| Compound | Symmetry | System | Method | Remark | Result |
|---|---|---|---|---|---|
| Cu2Au6Al | Fmmm | - | ML-r2SCAN | - | vib. free energy (50 K) 19.4 meV/atom |
| CaZnSe2 | Pna21 | - | ML-r2SCAN shifted to the HSE06 gap | - | n (E ∥ c, λ = 589 nm) 2.34 |
| Y2Ir4PdZn3 | P-4m2 | - | ML-r2SCAN | - | minimum principal-axis bare plasma energy ħω_p,min 2.37 eV |
| CaLaGa6Sb6 | Cmc21 | - | ML-r2SCAN | - | rms Fermi velocity ⟨v_F²⟩^(1/2) 5.16 ×10⁵ m/s |
| KAu3Ga2 | Pnma | - | ML-r2SCAN | - | negative of the ratio of the real to the imaginary part of the permittivity at 633 nm 0.28 |
| Rb6Sr5Cl6F10 | C2/m | - | ML-r2SCAN+rVV10 shifted to the HSE06 gap | - | refractive-index anisotropy at 589 nm 0.0093 |
| BeGeO3 | R3c | V_O, optimal growth conditions for forming the defect | ML-r2SCAN with HSE06 band edges | further charges may be stable | defect formation energy of the +1 charge state for EF at the valence band edge -0.44 eV |
| Y4SnGa3 | Pmm2 | - | ML-r2SCAN | - | rms Fermi velocity ⟨v_F²⟩^(1/2) 3.74 ×10⁵ m/s |
| Hf2Ti3RhSb3 | Immm | - | ML-r2SCAN | - | opaque-surface solar absorptance α_sol 46.3 % |
| C4H7BrINZr2 | Cm | - | ML-r2SCAN+rVV10 | - | stiffness matrix element C12 11 GPa |
| bismuth thiochloride | P63mc | temp. 300 K | ML-r2SCAN+rVV10 | - | coherence contribution to lattice thermal conductivity in percent 4.0 |
| ordered C7I5Br2FeN4 | P21/c | - | ML-r2SCAN+rVV10 | - | stiffness matrix element C66 6.6 GPa |